Estimated by a model fitted to DFT

film of α-W (110) on orthorhombic Fe3Al2Si4 (021) / surrogate r2SCAN+rVV10 / interfacial work of separation 4.73 J/m2
film of monoclinic XeF3 (11-1) on B1 magnesium oxide (100) / surrogate r2SCAN+rVV10 / interfacial work of separation 0.94 J/m2
Pm-3m AuZn(100) on Fm-3m CaTe(100) / surrogate r2SCAN+rVV10 (remark: this method failed a lab check: work of separation) / interfacial work of separation 0.93 J/m2
film of matlockite-type barium hydride chloride (001) on tetragonal silver indium sulfide (101) / surrogate r2SCAN+rVV10 / interfacial work of separation 0.32 J/m2
Pa-3 RuTe2(100) on P42/mnm SnO2(110) / surrogate r2SCAN+rVV10 / interfacial work of separation 1.05 J/m2
film of hexagonal nickel antimonide (10-10) on hafnium oxide (011) (Pbca) / surrogate r2SCAN+rVV10 (remark: this method failed a lab check: work of separation) / interfacial work of separation 0.7 J/m2
film of tantalum nitride (11-20) (P-6m2) on silica (101) (P41212) / surrogate r2SCAN+rVV10 (remark: this method failed a lab check: work of separation) / interfacial work of separation 2.68 J/m2
P-31m Ta2N(10-10) on R-3m LiPb(01-12) / surrogate r2SCAN+rVV10 / interfacial work of separation 2.15 J/m2
Pm-3n Nb3Au(110) on P-6m2 NbN(10-10) / surrogate r2SCAN+rVV10 / interfacial work of separation 4.29 J/m2
film of cubic BaMoO3 (100) on cubic calcium selenide (100) / surrogate r2SCAN+rVV10 (remark: this method failed a lab check: work of separation) / interfacial work of separation 1.73 J/m2
calcium (001)/MoN-terminated molybdenum mononitride (11−20) (δ-MoN structure) stack / surrogate r2SCAN+rVV10 (remark: this method has passed no lab check, and failed one on pairs that react) / interfacial work of separation 2.14 J/m2
Pmmm KAuO2(010) on I4/mmm XeF2(101) / surrogate r2SCAN+rVV10 / interfacial work of separation 0.21 J/m2
film of orthorhombic Zr2Se (100) on rhombohedral bismuth selenide (0001) / surrogate r2SCAN+rVV10 (remark: this method failed a lab check: work of separation) / interfacial work of separation 1.31 J/m2
R-3m PtCoO2(01-12) on P6/mmm SrAg5(10-10) / surrogate r2SCAN+rVV10 / interfacial work of separation 2.08 J/m2
film of cubic zirconium dodecaboride (100) on cubic Cu3Au (100) / surrogate r2SCAN+rVV10 / interfacial work of separation 3.78 J/m2
film of cubic PdCu3 (110) on cubic boron phosphide (110) / surrogate r2SCAN+rVV10 (remark: this method failed a lab check: work of separation) / interfacial work of separation 2.5 J/m2
film of orthorhombic Hf3AlN (001) on cubic Pd3Sn (111) / surrogate r2SCAN+rVV10 / interfacial work of separation 3.39 J/m2
P6/mmm FeSn(0001) on Fm-3m Rh(111) / surrogate r2SCAN+rVV10 / interfacial work of separation 4.97 J/m2
film of bcc chromium (110) on C11b TaNi2 (112) / surrogate r2SCAN+rVV10 / interfacial work of separation 4.46 J/m2
film of hexagonal cobalt (0001) on orthorhombic BaAu2P4 (011) / surrogate r2SCAN+rVV10 (remark: this method failed a lab check: work of separation) / interfacial work of separation 2.09 J/m2
film of hexagonal dihafnium sulfide (10-12) on trigonal hafnium diselenide (0001) / surrogate r2SCAN+rVV10 (remark: this method failed a lab check: work of separation) / interfacial work of separation 1.65 J/m2
film of α-Ta (110) on rhombohedral RbNdO2 (0001) / surrogate r2SCAN+rVV10 (remark: this method failed a lab check: work of separation) / interfacial work of separation 0.42 J/m2
P63/mmc Mg(0001) on Pm-3m TmAu(111) / surrogate r2SCAN+rVV10 / interfacial work of separation 1.77 J/m2
film of rhombohedral RbNdS2 (10-14) on tetragonal InPS4 (100) / surrogate r2SCAN+rVV10 / interfacial work of separation 0.36 J/m2